| Crystal | Symmetry | Case | Functional | Remark | Result |
|---|---|---|---|---|---|
| monoclinic FeTa₂O₆ | Cc | - | ML-r2SCANh | without LO-TO splitting | highest zone-center phonon 907 cm-1 |
| (Ac,Nb)Ox-inserted amorphous SiO₂/HfO₂ (inserted cations: 75% Ac, 25% Nb) | - | - | ML-r²SCAN | a learned potential made the glass; this method failed a lab check; the HfO2 is largely crystalline | threshold shift -0.502 V |
| TiO₂(101) (I4₁/amd)/MgSiN₂(010) | - | - | ML-r2SCAN+rVV10 with HSE06 band edges | - | valence offset (film less substrate) -1.42 eV |
| hexagonal Sc₁₀Bi₃Te₃ | P-62m | - | ML-r²SCAN | - | shear modulus 36.6 GPa |
| Li3InTa3 | I4mm | (001) surface | ML-r²SCAN | - | adsorption energy of O by r2SCAN -1.83 eV |
| a-Ti₀.₇Nb₀.₃O₁.₃₁N₀.₅₆/single-layer MoS₂ | - | - | ML-r2SCAN with hybrid band edges | a learned potential made the glass; this method failed a lab check | electron barrier 0.22 eV |
| ScNiSb(110) on top of Si₃Ge(112) [diamond structure (110)] | - | - | ML-r2SCAN+rVV10 | this method failed a lab check | work of separation 2.22 J/m² |
| trigonal CaZnVF₆ | P-31c | - | ML-r2SCAN+U | without LO-TO splitting | highest zone-center phonon 487 cm-1 |
| a-Ge–As–Te–S (5 at.% Ge, 34 at.% As, 56 at.% Te and 5 at.% S) | - | - | an ML model of a learned potential | - | density 5.22 g/cm³ |
| a-Ga–Si–Sb–S (11 at.% Ga, 7 at.% Si, 12 at.% Sb and 70 at.% S) | - | - | ML-r2SCAN+D3 | a learned potential made the glass | formation energy -0.34 eV/atom |
| (100)-oriented cubic YPt₄In surface | F-43m | - | ML-RPBE | - | adsorption energy of CO by RPBE -1.37 eV |
| monolayer InSe on Sc(0001) | - | - | ML-r2SCAN+rVV10 with HSE06 band edges | this method failed a lab check | electron barrier 0.91 eV |
| Zn₀.₃₇₅Cd₀.₆₂₅Se/In₀.₄₃₇₅Ga₀.₅₆₂₅As heterojunction on InP(001) | - | - | ML-HSE06 with spin–orbit coupling | this method failed a lab check | hole barrier from the first layer into the second -0.82 eV |
| ZrMn11B | P1 | (011) surface | ML-r²SCAN | - | work function 3.89 eV |
| largely disordered Zr₃Rh on top of a-ZrO₂, interfacial oxygen 2 nm⁻² | - | - | ML-r²SCAN | a learned potential made the glass; this method failed a lab check | effective work function 3.57 eV |
| Au(001) on a PbO(001) substrate | - | - | ML-r2SCAN+rVV10 with HSE06 band edges | - | electron barrier 0.97 eV |
| (100)-oriented tetragonal La₆TbTaTeAs surface | P-4 | - | ML-GGA-PBEsol | - | surface energy 0.84 J/m2 |
| La27MgIr17 | P1 | (100) surface | ML-r²SCAN | - | surface energy 0.77 J/m2 |
| In₀.₅₆₂₅Ga₀.₄₃₇₅As/In₀.₂₅Al₀.₃₁₂₅Ga₀.₄₃₇₅As heterojunction on InP(001) | - | - | ML-HSE06 with spin–orbit coupling | this method failed a lab check | electron barrier from the first layer into the second 0.43 eV |
| Nb5C6 | P63/mcm | - | ML-r²SCAN | - | estimated band gap 0.00 eV |
| cubic ZnS(100)/ZnGa₂S₄(100), fit 2 | - | - | ML-r2SCAN+rVV10 with HSE06 band edges | - | valence offset (film less substrate) 0.14 eV |
| orthorhombic LiAg₂SbS₄ | Pmn2₁ | V_Ag defect, in the growth environment that most promotes this defect | ML-r2SCAN+rVV10 with HSE06 band edges | further charges may be stable | formation energy with Fermi level in mid gap 0.50 eV |
| a-(Ga₀.₅₈In₀.₄₂)₂O₃ | - | - | ML-r2SCAN with HSE06's shift | a learned potential made the glass; this method failed a lab check | estimated Tauc gap 2.56 eV |
| Ba₂BiSbO₆(10-14)/InP(110) | - | - | ML-r2SCAN+rVV10 with HSE06 band edges | - | valence offset (film less substrate) -0.85 eV |